SnCdAg2Se2S2 in Pc (carriers: holes) was studied in ML-HSE06 with spin-orbit coupling where it matters, averaged at 300 K, over all directions, where its average effective mass of holes with the HSE06 hybrid functional equals 0.78 m_0.
Within ML-r2SCAN+rVV10 with HSE06 band edges, an In dopant on a Cd site (In_Cd) in AlCdAsSe in R3m (remark: further charges may be stable) is found to have a (+/0) level relative to the valence band maximum of 2.00 eV.
a Pb(111)/calcium hexaboride-type YB6(111) stack was studied in ML-r2SCAN+rVV10 (remark: this method failed a lab check), where its work of separation W_sep equals 0.78 J m⁻².
amorphous In38Ge44S18 (at.%) was studied in ML-r2SCAN+rVV10 (remark: a learned potential made the glass), where its ΔE_form equals -0.13 eV per atom.
Within ML-r2SCAN on a learned potential's paths, interstitial La (La_i) diffusion in La2O3 in Ia-3 (ion charge: 3, path: the easiest) is found to have a migration barrier of 1.14 eV.
Y2Pd7Bi12 in P-6 was studied in ML-r²SCAN, where its ΔEf equals -0.36 eV per atom.
TiS2(0001)/PbTi3O7(100) was studied in ML-r2SCAN+rVV10 with HSE06 band edges, where its VBO (TiS2 − PbTi3O7) equals 0.24 eV.
Ru2C2O7 in Imm2 was studied in ML-HSE06+D3, where its estimated bandgap equals 1.78 eV.
Within ML-r2SCAN with HSE06 band edges, OsO2 on diamond(001) (remark: this method failed a lab check) is found to have an electron barrier height of 4.00 eV.
K2RaBr6 in P-1 was studied in ML-r2SCAN+rVV10, where its estimated bandgap equals 2.23 eV.
Within ML-HSE06, a Ti dopant on a Nb site (Ti_Nb) in NbAu3Te4 in P-43m (remark: further charges may be stable) is found to have an acceptor ionization energy (0/-) of 0.04 eV.
CuSe2 on Si(110), with Be segregation was studied in ML-r²SCAN, where its interfacial energy σ equals 0.12 J m⁻².